Estimates from a network trained on simulations for real and hypothetical materials (not simulated directly)

| crystal | method | remark | effective metal work function [eV] |
|---|---|---|---|
| W₃Al/a-HfO₂ stack | ML-DFT (r2SCAN) | a learned potential made the glass; this method failed a lab check | 3.71 |
| IrSb/a-Al₂O₃ stack, interfacial oxygen 4.5 nm⁻² | ML-DFT (r2SCAN) | a learned potential made the glass; this method failed a lab check | 5.35 |
| NbRe/a-SiO₂ stack | ML-DFT (r2SCAN) | a learned potential made the glass; this method failed a lab check | 3.92 |
| crystalline Hf₃ZrN₄/a-ZrO₂ stack, interfacial oxygen 2 nm⁻² | ML-DFT (r2SCAN) | a learned potential made the glass; this method failed a lab check | 3.52 |
| OsRu/a-ZrO₂ stack | ML-DFT (r2SCAN) | a learned potential made the glass; this method failed a lab check | 4.51 |
| largely disordered CuPt/a-Al₂O₃ stack | ML-DFT (r2SCAN) | a learned potential made the glass; this method failed a lab check | 5.15 |
| Cd₃Os/a-HfO₂ stack | ML-DFT (r2SCAN) | a learned potential made the glass; this method failed a lab check | 3.79 |
| PbGa/a-Al₂O₃ stack | ML-DFT (r2SCAN) | a learned potential made the glass; this method failed a lab check | 4.09 |
| AgNb/a-ZrO₂ stack | ML-DFT (r2SCAN) | a learned potential made the glass; this method failed a lab check | 3.91 |
| Ca₃Hf/a-SiO₂ stack | ML-DFT (r2SCAN) | a learned potential made the glass; this method failed a lab check | 2.99 |
| PtSb/a-ZrO₂ stack | ML-DFT (r2SCAN) | a learned potential made the glass; this method failed a lab check | 4.69 |
| crystalline TiV/a-ZrO₂ stack, interfacial oxygen 4.5 nm⁻² | ML-DFT (r2SCAN) | a learned potential made the glass; this method failed a lab check | 3.58 |
| NiTl/a-ZrO₂ stack | ML-DFT (r2SCAN) | a learned potential made the glass; this method failed a lab check | 3.98 |
| W₃Hf/a-Al₂O₃ stack | ML-DFT (r2SCAN) | a learned potential made the glass; this method failed a lab check | 3.82 |
| largely disordered PtZr/a-HfO₂ stack | ML-DFT (r2SCAN) | a learned potential made the glass; this method failed a lab check | 3.67 |
| Mo3Ir on amorphous ZrO2 with 2 O/nm² between them | ML-DFT (r2SCAN) | a learned potential made the glass; this method failed a lab check | 4.25 |
| Tc₃Os/a-Al₂O₃ stack | ML-DFT (r2SCAN) | a learned potential made the glass; this method failed a lab check | 4.28 |
| Ga₃Zr/a-HfO₂ stack, interfacial oxygen 2 nm⁻² | ML-DFT (r2SCAN) | a learned potential made the glass; this method failed a lab check | 4.06 |
| LuNb/a-Al₂O₃ stack, interfacial oxygen 7 nm⁻² | ML-DFT (r2SCAN) | a learned potential made the glass; this method failed a lab check | 3.22 |
| crystalline NbRh/a-Al₂O₃ stack, interfacial oxygen 7 nm⁻² | ML-DFT (r2SCAN) | a learned potential made the glass; this method failed a lab check | 4.80 |
| Y₃Ir/a-ZrO₂ stack | ML-DFT (r2SCAN) | a learned potential made the glass; this method failed a lab check | 3.56 |
| Zr₃Ir/a-ZrO₂ stack, interfacial oxygen 2 nm⁻² | ML-DFT (r2SCAN) | a learned potential made the glass; this method failed a lab check | 3.61 |
| largely disordered AuHf on amorphous HfO2 | ML-DFT (r2SCAN) | a learned potential made the glass; this method failed a lab check | 3.58 |
| MnBe on amorphous HfO2 | ML-DFT (r2SCAN) | a learned potential made the glass; this method failed a lab check | 3.75 |